1. cubic TiN(100) deposited on wurtz-stannite Cu2CdSiSe4(010): ML-r2SCAN+rVV10 with HSE06 band edges (remark: this method failed a lab check) n-type Schottky barrier height 0.01 eV
2. cubic LaTe(100) deposited on cubic CaF2(111): ML-r2SCAN+rVV10 with HSE06 band edges (remark: this method failed a lab check) n-type Schottky barrier height 1.67 eV
3. P63/mmc V2AlC(0001) on Cmcm Sr2Ta2O7(010): ML-r2SCAN+rVV10 with HSE06 band edges (remark: this method failed a lab check) n-type Schottky barrier height -0.05 eV
4. bcc Cr(100) deposited on tetragonal ZnGa2S4(100): ML-r2SCAN+rVV10 with HSE06 band edges (remark: this method failed a lab check) n-type Schottky barrier height 1.66 eV
5. hexagonal NbN(10-10) deposited on cubic Y2O3(110): ML-r2SCAN+rVV10 with HSE06 band edges (remark: this method failed a lab check) n-type Schottky barrier height 2.32 eV
6. Fm-3m Co2FeAl(110) on Pnma LaYO3(100): ML-r2SCAN+rVV10 with HSE06 band edges (remark: this method failed a lab check) n-type Schottky barrier height 2.77 eV
7. cubic YH2(111) deposited on orthorhombic PdP2O6(010), lattice match 2: ML-r2SCAN+rVV10 with HSE06 band edges (remark: this method failed a lab check) n-type Schottky barrier height 1.91 eV
8. cubic LaS(100) deposited on half-Heusler ZrCoBi(110): ML-r2SCAN+rVV10 with HSE06 band edges (remark: this method failed a lab check) n-type Schottky barrier height 0.61 eV
9. monoclinic Ni3Sn4(001) deposited on tetragonal BaTiO3(110): ML-r2SCAN+rVV10 with HSE06 band edges (remark: this method failed a lab check) n-type Schottky barrier height 0.02 eV
10. antiperovskite Ti3AlC(100) deposited on rhombohedral RbSmSe2(10-14): ML-r2SCAN+rVV10 with HSE06 band edges (remark: this method failed a lab check; 4f levels left out) n-type Schottky barrier height 0.41 eV
11. hexagonal YGa2(10-11) deposited on orthorhombic SrZrO3(001): ML-r2SCAN+rVV10 with HSE06 band edges (remark: this method failed a lab check) n-type Schottky barrier height 0.97 eV
12. tetragonal CoGa3(001) deposited on SiO2(001) [P4_12_12]: ML-r2SCAN+rVV10 with HSE06 band edges (remark: this method failed a lab check) n-type Schottky barrier height 3.40 eV
13. hexagonal Pd2Si(11-21) deposited on rhombohedral MgCN2(01-12): ML-r2SCAN+rVV10 with HSE06 band edges (remark: this method failed a lab check) n-type Schottky barrier height 2.73 eV
14. orthorhombic W2C(010) deposited on grossite CaAl4O7(100): ML-r2SCAN+rVV10 with HSE06 band edges (remark: this method failed a lab check) n-type Schottky barrier height 1.63 eV
15. cubic TiN(100) deposited on monoclinic Ba2ZnO3(001): ML-r2SCAN+rVV10 with HSE06 band edges (remark: this method failed a lab check) n-type Schottky barrier height 0.63 eV
16. cubic ThN(100) deposited on tetragonal InGaSb2(100) [zincblende (110)]: ML-r2SCAN+rVV10 with HSE06 band edges (remark: this method failed a lab check) n-type Schottky barrier height 0.08 eV